According to ML-r2SCAN+U, MgNi$_2$GeSe$_2$O$_8$ (C2/c) (T = 300 K) has an isotopically pure lattice thermal conductivity of 7.9 W/(m K).
At the ML-r2SCAN+rVV10 level, MgCdBr$_4$ (P2/m) (temperature: 300) shows a mean lattice thermal conductivity with one isotope of each element at 300 K by the Boltzmann equation in r2SCAN of 1.97 W/(m K).
At the ML-DFT-r2SCAN level, SrGeP$_2$ (I-42d) (temperature: 300) shows a mean lattice thermal conductivity with one isotope of each element at 300 K by the Boltzmann equation in r2SCAN of 1.12 W/(m K).
At the ML-DFT-r2SCAN level, Er3Gd5O12 (R-3) (temperature: 300) shows a mean lattice thermal conductivity with one isotope of each element at 300 K by the Boltzmann equation in r2SCAN of 9.9 W/(m K).
At the ML-r2SCAN+rVV10 level, Ga$_2$CrSe$_4$ (P-1) (T = 300 K) shows an isotopically pure lattice thermal conductivity of 5.7 W/(m K).
According to ML-DFT-r2SCAN, Mg$_3$HgSn$_2$Se$_8$ (C2/m) (T = 300 K) has an isotopically pure lattice thermal conductivity of 1.63 W/(m K).
At the ML-r2SCAN+rVV10 level, Sr$_2$Ca$_3$SiSn$_{12}$Se$_{22}$ (P2$_1$/c) (T = 300 K) shows an isotopically pure lattice thermal conductivity of 0.47 W/(m K).
According to ML-DFT-r2SCAN, NaZn4Ga2AuO9 (P21) (temperature: 300) has a mean lattice thermal conductivity with one isotope of each element at 300 K by the Boltzmann equation in r2SCAN of 8.9 W/(m K).
At the ML-DFT-r2SCAN level, Ta9Ir8AgGa2Si7 (I-4m2) (temperature: 300) shows a mean lattice thermal conductivity with one isotope of each element at 300 K by the Boltzmann equation in r2SCAN of 24.2 W/(m K).
According to ML-DFT-r2SCAN, Lu$_2$SO$_4$ (P2$_1$/c) (T = 300 K) has an isotopically pure lattice thermal conductivity of 4.0 W/(m K).
At the ML-DFT-r2SCAN level, Zn$_2$SiS$_4$ (I-42m) (T = 300 K) shows an isotopically pure lattice thermal conductivity of 13.1 W/(m K).
At the ML-DFT-r2SCAN level, DyVO$_4$ (Im-3) (T = 300 K) shows an isotopically pure lattice thermal conductivity of 5.0 W/(m K).
At the ML-r2SCAN+rVV10 level, MgAlSbS (Pca2$_1$) (temperature: 300) shows a mean lattice thermal conductivity with one isotope of each element at 300 K by the Boltzmann equation in r2SCAN of 11.4 W/(m K).
At the ML-r2SCAN+rVV10 level, AsH$_4$C$_5$IN$_{10}$ (Cmcm) (temperature: 300) shows a mean lattice thermal conductivity with one isotope of each element at 300 K by the Boltzmann equation in r2SCAN of 1.62 W/(m K).
According to ML-r2SCAN+U, Tl$_7$VRh$_7$F$_{45}$ (P6$_3$) (T = 300 K) has an isotopically pure lattice thermal conductivity of 0.63 W/(m K).
According to ML-DFT-r2SCAN, Na$_2$Hg$_2$Pb$_2$Sb$_5$As (P2$_1$/m) (temperature: 300) has a mean lattice thermal conductivity with one isotope of each element at 300 K by the Boltzmann equation in r2SCAN of 0.40 W/(m K).